1. hexagonal O3ScY in P6_3cm: ML-DFT (r2SCAN) electron effective mass mn* (density of states) 1.6 m_0
2. orthorhombic GaOSe2Sm in Pca2_1: ML-DFT (r2SCAN) electron effective mass mn* (density of states) 1.4 m_0
3. monoclinic Ge6H16Li2O6 in P2_1: ML-r²SCAN+rVV10 electron effective mass mn* (density of states) 3 m_0
4. monoclinic CuGd2O6Pt in P2_1/c: ML-DFT (r2SCAN) electron effective mass mn* (density of states) 5 m_0
5. triclinic B9Mn2Se9Zn in P-1: ML-DFT (r2SCAN) electron effective mass mn* (density of states) 1.7 m_0
6. C4H9GaN2O2S in C2/m: ML-r²SCAN+rVV10 electron effective mass mn* (density of states) 3 m_0
7. tetragonal Be2HgTe5Zn2 in I-4m2: ML-r²SCAN+rVV10 electron effective mass mn* (density of states) 0.4 m_0
8. monoclinic Cl7InY2 in P2_1: ML-r²SCAN+rVV10 electron effective mass mn* (density of states) 3 m_0
9. triclinic C24H40O2 in P-1: ML-DFT (r2SCAN) electron effective mass mn* (density of states) 7 m_0
10. Ca3ZnNi2(CO3)6 in P-1: ML-r²SCAN+U electron effective mass mn* (density of states) 12 m_0
11. triclinic C2H14F2V2N2O10Te2 in P-1: ML-r²SCAN+U+rVV10 electron effective mass mn* (density of states) 13 m_0
12. orthorhombic O21Ra4Se6V2 in Fdd2: ML-DFT (r2SCAN) electron effective mass mn* (density of states) 14 m_0